Calculated results with some random noise added

Q: What does approximate HSE06 give for the Hf_Al-N_O complex in theta-Al2O3?
A: The +2/+1 ionization level above the VBM is 0.55 eV.

Q: What does approximate HSE06 give for the C_S-N_S complex in 2H-WS2 (P63/mmc) (remark: C_S–N_S(-2) has its parts in two layers)?
A: The E_C − ε(-1/-2) is 0.66 eV.

Task: estimate the approximate HSE06 result for the first-neighbour pair formed by the B_Si substitutional defect and B at a site normally held by C in 4H-SiC.
Answer: binding energy, neutral complex from neutral partners 1.27 eV

Task: estimate the approximate HSE06 result for one N atom in an interstitial position in the first coordination shell of Ta occupying one Hf site in m-HfO2 (remark: Ta_Hf–N_i can rearrange into a lower defect).
Answer: (+2/0) level measured from the valence band maximum 2.43 eV

Task: estimate the approximate HSE06 result for Li at a site normally held by Ga as a nearest neighbour of a single Li atom replacing Ga in wurtzite GaN (P63mc).
Answer: binding energy (positive if they attract) (Li_Ga(-2) + Li_Ga(-1) → Li_Ga–Li_Ga(-3)) 0 eV

Q: What does approximate HSE06 give for the nearest-neighbour configuration of a single H interstitial and substitutional Al on the Si site in beta-Si3N4 (P63/m)?
A: The 0/-2 thermodynamic level (from VBM) is 3.54 eV.

Q: What does approximate HSE06 give for a nearest-neighbor pair of a V_La vacancy and Si in place of one Al atom in rhombohedral LaAlO3 (remark: the host may rearrange around Si_Al–v_La(0))?
A: The binding energy, neutral complex from neutral partners is 5.14 eV.

Task: estimate the approximate HSE06 result for diffusion of interstitial vanadium in SnO (stannous oxide) (P4/nmm, #129) (tetragonal, +3 charge state) (remark: The search reached its limit of time before it had tried every likely hop, so a lower path is likelier than usual; r2SCAN's barrier changed by +0.93 eV from the smaller supercell to the larger, so it may not be converged in the cell's size; The lowest form's or the saddle's largest moves, in the smaller cell and then in HSE06, add up to over 0.8 Å, so HSE06's value is less sure).
Answer: migration barrier in the (0 0 1) plane 1.72 eV

Q: What does approximate HSE06 give for a nearest-neighbor pair of a Zn vacancy and substitutional Al on the Zn sublattice in ZnTe (F-43m)?
A: The binding energy (positive if they attract) (Al_Zn(+1) + v_Zn(-1) → Al_Zn–v_Zn(0)) is 0.47 eV.

Q: What does approximate r2SCAN give for vacancy-mediated Y_Ti (V_Ti partner) [-5] in TiO2 (rutile) (remark: The guest and the vacancy have formal charges of one sign, so they may repel, and be kept together only by the definition)?
A: The migration barrier (along [0 0 1]) is 2.05 eV.

Q: What does approximate HSE06 give for C occupying one Si site paired with an extra O atom between lattice sites at nearest-neighbour distance in low quartz (SiO2)?
A: The complex binding energy for total charge 0 is 1.07 eV.

Task: estimate the approximate HSE06 result for N on O's site next to a vacancy of O in HfZrO4 (Pc) (an ordered alloy) (remark: a level of N_O–v_O may be missing).
Answer: binding energy (positive if they attract) (N_O(-1) + v_O(-1) → N_O–v_O(-2)) -0.45 eV

Q: What does approximate HSE06 give for the Mg_Zn substitutional defect and O at an interstitial site side by side in InGaZnO4 (P2/m) (an ordered alloy)?
A: The ε(+2/+1) referenced to the valence band edge is 0.39 eV.

Q: What does approximate HSE06 give for a complex of a H_i interstitial and an extra, interstitial O atom in diamond cubic Si?
A: The binding energy (positive if they attract) (between neutral defects) is 0.24 eV.

Task: estimate the approximate HSE06 result for a vacancy of O next to a vacancy of O in bixbyite In2O3 (Ia-3).
Answer: binding energy with pair and constituents neutral 0.84 eV

Q: What does approximate HSE06 give for Zn on the Ga sublattice immediately neighbouring interstitial Li in β-Ga2O3 (C2/m)?
A: The binding energy, neutral complex from neutral partners is 3.75 eV.

Task: estimate the approximate HSE06 result for the Ca_Zr-N_O complex in monoclinic ZrO2 (P21/c) (remark: the host may rearrange around Ca_Zr–N_O(0)).
Answer: energy released by the reaction Ca_Zr(-2) + N_O(+2) → Ca_Zr–N_O(0) 1.31 eV

Task: estimate the approximate HSE06 result for the interstitial Zr atom in the +2 charge state in rhombohedral YOF (unpaired electrons: 2) (remark: In r2SCAN the search met a form with two or more host atoms on other elements' sites, 4.4 eV under the path's top; If the spin changes on the way, to 0 unpaired electrons, the barrier in r2SCAN could be as low as 4.44 eV; If the spin changes on the way, to 0 unpaired electrons, the barrier in HSE06 could be as low as 4.43 eV).
Answer: energy barrier for diffusion (excluding formation) (within the (0 0 1) plane) 4.31 eV

Task: estimate the approximate HSE06 result for Na occupying one Ca site next to substitutional La on the Ca site in alpha-CaF2.
Answer: +1/0 thermodynamic level (from VBM) 0.95 eV

Task: estimate the approximate HSE06 result for vacancy-assisted F on O sites (with V_O) [+1] in GeO2 (P3121) (α-quartz).
Answer: migration barrier (in all three dimensions) 3.82 eV

Q: What does approximate HSE06 give for the B_Ga-Sn_Ga pair in zinc-blende GaAs (F-43m)?
A: The complex binding energy for total charge +1 is -0.14 eV.

Q: What does approximate HSE06 give for one N atom in place of a host O atom and N substituting for O on neighbouring sites in orthorhombic Si2N2O?
A: The binding energy of the pair in charge state +1 is 2.07 eV.

Task: estimate the approximate HSE06 result for Ca migration by the interstitial mechanism in SnO2 (P42/mnm) (rutile, charge +2).
Answer: hopping barrier for long-range diffusion (along [0 0 1]) 0.18 eV

Q: What does approximate HSE06 give for the O_N-V_B pair in BN (F-43m)?
A: The ε(+1/0) referenced to the valence band edge is 0.32 eV.

Task: estimate the approximate r2SCAN result for interstitially diffusing Ge with charge 0 in C (diamond-cubic, unpaired electrons: 2) (remark: If the spin changes on the way, to 0 unpaired electrons, the barrier in r2SCAN could be as low as 7.22 eV, or lower if opposite spins part; If the spin changes on the way, to 0 unpaired electrons, the barrier in HSE06 could be as low as 7.20 eV, or lower if opposite spins part).
Answer: kinetic barrier to long-range diffusion (in all three dimensions) 7.64 eV

Q: What does approximate HSE06 give for the Ga_Ge-H_i complex in alpha-Ge?
A: The binding energy for all-neutral constituents is 1.67 eV.

Task: estimate the approximate HSE06 result for C on S's site next to Se on S's site in 2H-MoS2 (remark: C_S–Se_S(-1) has its parts in two layers; C_S–Se_S(-2) has its parts in two layers).
Answer: distance of the -1/-2 level below the conduction band -0.22 eV

Q: What does approximate r2SCAN give for Au_i(-1) in AlN (P63mc) (wurtzite)?
A: The kinetic barrier to long-range diffusion (within the (0 0 1) plane) is 0.6 eV.

Q: What does approximate DFT-r2SCAN give for the vanadium–vacancy pair moving on the Ta sublattice in rock-salt tantalum carbide (remark: The lowest form has the vacancy as far from the guest as the definition allows, so they may repel, and be kept together only by the definition)?
A: The migration barrier (in all three dimensions) is 4.6 eV.

Q: What does approximate HSE06 give for the 0 state of interstitially diffusing Ni in Y3Al5O12 (garnet)?
A: The migration barrier (in all three dimensions) is 0.29 eV.

Task: estimate the approximate HSE06 result for a vacant La site as a nearest neighbour of one Y atom in place of a host La atom in hexagonal La2O3 (remark: the host may rearrange around Y_La–v_La(-1)).
Answer: -1/-3 ionization level above the VBM 1.76 eV

Q: What does approximate HSE06 give for the nearest-neighbour configuration of the V_Zn defect and In occupying one Zn site in cubic ZnSe?
A: The binding energy (positive if they attract) (Fermi level at mid-gap) is 0.83 eV.